Neural-network predictions (not calculations):

* amorphous Si74Fe24Mg2 oxide: ML-r2SCAN with HSE06's shift (remark: a learned potential made the glass; this method failed a lab check) estimated optical band gap (Tauc) 4.8 eV
* amorphous Si92Ca8 oxynitride with 40% N: ML-r2SCAN with HSE06's shift (remark: a learned potential made the glass; this method failed a lab check) estimated optical band gap (Tauc) 5.3 eV
* amorphous Ge45Te23Zr32: ML-r2SCAN with HSE06's shift (remark: a learned potential made the glass; this method failed a lab check) estimated optical band gap (Tauc) 1.5 eV
* amorphous Si60Co26Ta14 oxide: ML-r2SCAN with HSE06's shift (remark: a learned potential made the glass; this method failed a lab check) estimated optical band gap (Tauc) 4.8 eV
* amorphous Lu0.93Ta0.07O1.57: ML-r2SCAN with HSE06's shift (remark: a learned potential made the glass; this method failed a lab check) estimated optical band gap (Tauc) 5.0 eV
* amorphous GeO2-Bi2O3-SiO2 (26.6 mol% Bi2O3 and 5.1 mol% SiO2, balance GeO2): ML-r2SCAN with HSE06's shift (remark: a learned potential made the glass; this method failed a lab check) estimated optical band gap (Tauc) 4.1 eV
* amorphous Se66Sn10Te24: ML-r2SCAN with HSE06's shift (remark: a learned potential made the glass; this method failed a lab check) estimated optical band gap (Tauc) 1.0 eV
* amorphous Zn56Ta44 oxide: ML-r2SCAN with HSE06's shift (remark: a learned potential made the glass; this method failed a lab check) estimated optical band gap (Tauc) 4.5 eV
* amorphous Ti0.76Hf0.13Bi0.11O1.945: ML-r2SCAN with HSE06's shift (remark: a learned potential made the glass; this method failed a lab check) estimated optical band gap (Tauc) 3.9 eV
* amorphous Al0.61Si0.2In0.19OxNy (N/(N+O) = 0.05): ML-r2SCAN with HSE06's shift (remark: a learned potential made the glass; this method failed a lab check) estimated optical band gap (Tauc) 4.2 eV
* amorphous Zn86Si14 oxynitride with 33% N: ML-r2SCAN with HSE06's shift (remark: a learned potential made the glass; this method failed a lab check) estimated optical band gap (Tauc) 2.4 eV
* amorphous TiO2-HfO2-SrO-Al2O3 (31.9 mol% HfO2, 16 mol% SrO and 6.4 mol% Al2O3, balance TiO2): ML-r2SCAN with HSE06's shift (remark: a learned potential made the glass; this method failed a lab check) estimated optical band gap (Tauc) 4.4 eV
* amorphous Al58Zr42 oxynitride with 30% N: ML-r2SCAN with HSE06's shift (remark: a learned potential made the glass; this method failed a lab check) estimated optical band gap (Tauc) 3.8 eV
* amorphous Al2O3-ZrO2-SiO2 (28.9 mol% SiO2 and 25.8 mol% Al2O3, balance ZrO2): ML-r2SCAN with HSE06's shift (remark: a learned potential made the glass; this method failed a lab check) estimated optical band gap (Tauc) 5.5 eV
* amorphous Si77Al13Ba10 oxynitride with 17% N: ML-r2SCAN with HSE06's shift (remark: a learned potential made the glass; this method failed a lab check) estimated optical band gap (Tauc) 5.8 eV
* amorphous Ge16Sb15Te49Se20: ML-r2SCAN with HSE06's shift (remark: a learned potential made the glass; this method failed a lab check) estimated optical band gap (Tauc) 0.8 eV